Machine-learning estimates, not calculations

{"formula": "tetragonal MnGa(001) deposited on post-perovskite CaPtO₃(010)", "xc": "surrogate r2SCAN+rVV10", "remark": "this method failed a lab check: work of separation", "work of separation [J/m²]": 4.4}
{"formula": "NaTl-type LiGa(111) deposited on orthorhombic YSi(010)", "xc": "surrogate r2SCAN+rVV10", "work of separation [J/m²]": 1.6}
{"formula": "rhombohedral MoS₂(0001) deposited on rhombohedral RbLaO₂(0001)", "xc": "surrogate r2SCAN+rVV10", "work of separation [J/m²]": 0.3}
{"formula": "hexagonal Cd(0001) deposited on brownmillerite Ba₂In₂O₅(100)", "xc": "surrogate r2SCAN+rVV10", "remark": "this method failed a lab check: work of separation", "work of separation [J/m²]": 1.8}
{"formula": "Fm-3m CoO(100) on I4/m Ga2Te5(121)", "xc": "surrogate r2SCAN+rVV10", "work of separation [J/m²]": 0.7}
{"formula": "orthorhombic NiGe(101) deposited on chalcopyrite-type CuPN₂(100)", "xc": "surrogate r2SCAN+rVV10", "remark": "this method failed a lab check: work of separation", "work of separation [J/m²]": 2.5}
{"formula": "orthorhombic Ca₂SnO₄(010) deposited on cubic TiNiSn(110)", "xc": "surrogate r2SCAN+rVV10", "work of separation [J/m²]": 2.6}
{"formula": "Fm-3m Au(100) on Cmcm CaTi2O4(010)", "xc": "surrogate r2SCAN+rVV10", "work of separation [J/m²]": 2.1}